## Mn6GaSb [P-6m2]
ML-DFT-r2SCAN results
bulk modulus B: 73 GPa

## Sn5Te4S [I4/mmm]
ML-DFT-r2SCAN results
bulk modulus B: 45 GPa

## Cu2NiGe [P-3m1]
ML-DFT-r2SCAN results
bulk modulus B: 157 GPa

## PbMo2O8 [P213]
ML-DFT-r2SCAN results
bulk modulus B: 54 GPa